According to ML-r²SCAN with HSE06 band edges, a V<sub>P</sub> center in MgGeP<sub>2</sub> (I-42d, tetragonal) (under the most favorable growth conditions for the defect) (remark: further charges may be stable) has a formation energy with Fermi level in mid gap of 2.23 eV.
At the ML-r²SCAN+rVV10 with HSE06 band edges level, a Zn<sub>Hg</sub> center in MgHgZn<sub>2</sub>S<sub>4</sub> (I-42m, tetragonal) (under the most favorable growth conditions for the defect) (remark: further charges may be stable) shows a formation energy with Fermi level in mid gap of -0.03 eV.
According to ML-r²SCAN with HSE06 band edges, As vacancy in In7GaAs8 (F-43m) (in the growth that favours it most) (remark: further charges may be stable) has a formation energy with Fermi level in mid gap of 1.46 eV.
According to an ML model of the study of a defect (r²SCAN+rVV10, against HSE06's band edges), interstitial H in BeSi7B55As7 (P1) (remark: further charges may be stable) has a defect's formation energy in mid-gap, under the growth that favours it of 1.98 eV.
At the ML-r²SCAN with HSE06 band edges level, a F<sub>Se</sub> center in Cu<sub>2</sub>Ga<sub>2</sub>SeS<sub>3</sub> (C2, monoclinic) (under the most favorable growth conditions for the defect) (remark: further charges may be stable) shows a formation energy with Fermi level in mid gap of 1.53 eV.
According to ML-r²SCAN with HSE06 band edges, a V<sub>Al</sub> center in AlPS<sub>4</sub> (I4<sub>1</sub>md, tetragonal) (under the most favorable growth conditions for the defect) (remark: further charges may be stable) has a formation energy with Fermi level in mid gap of 1.10 eV.
At the ML model of the study of a defect (r²SCAN+rVV10, against HSE06's band edges) level, a H<sub>i</sub> center in Lu<sub>2</sub>GeBr<sub>2</sub> (R-3m, rhombohedral) (remark: further charges may be stable) shows a defect's formation energy in mid-gap, under the growth that favours it of 0.84 eV.
According to ML-r²SCAN with HSE06 band edges, a Cl<sub>Se</sub> center in BiRuSe (P2<sub>1</sub>/c, monoclinic) (under the most favorable growth conditions for the defect) (remark: further charges may be stable) has a formation energy with Fermi level in mid gap of 1.28 eV.
At the ML model of the study of a defect (r²SCAN, against HSE06's band edges) level, a Cu<sub>i</sub> center in langasite-type Sr<sub>3</sub>Ga<sub>3</sub>NbSi<sub>2</sub>O<sub>14</sub> (remark: further charges may be stable) shows a defect's formation energy in mid-gap, under the growth that favours it of 1.66 eV.
At the ML model of the study of a defect (r²SCAN+rVV10, against HSE06's band edges) level, interstitial H in MgHg2S3 (Imm2) (remark: further charges may be stable) shows a defect's formation energy in mid-gap, under the growth that favours it of 0.71 eV.
At the ML-r²SCAN+rVV10 with HSE06 band edges level, interstitial Cl in Bi2Se3 (Pnma) (in the growth that favours it most) (remark: further charges may be stable) shows a formation energy with Fermi level in mid gap of 1.18 eV.
At the ML-r²SCAN+rVV10 with HSE06 band edges level, a S<sub>Cu</sub> center in CuSnAsS<sub>4</sub> (Imma, orthorhombic) (under the most favorable growth conditions for the defect) (remark: further charges may be stable) shows a formation energy with Fermi level in mid gap of 1.49 eV.
At the ML-r²SCAN with HSE06 band edges level, a V<sub>Ag</sub> center in AgScF<sub>4</sub> (I4/mcm, tetragonal) (under the most favorable growth conditions for the defect) (remark: further charges may be stable) shows a formation energy with Fermi level in mid gap of -0.70 eV.
At the ML-r²SCAN+rVV10 with HSE06 band edges level, interstitial H in GaSiAsSe (P-6m2) (in the growth that favours it most) (remark: further charges may be stable) shows a formation energy with Fermi level in mid gap of 1.50 eV.
At the ML model of the study of a defect (r²SCAN+rVV10, against HSE06's band edges) level, a Na<sub>i</sub> center in CdIn<sub>4</sub>As<sub>4</sub>S (R3m, rhombohedral) (remark: further charges may be stable) shows a defect's formation energy in mid-gap, under the growth that favours it of 0.27 eV.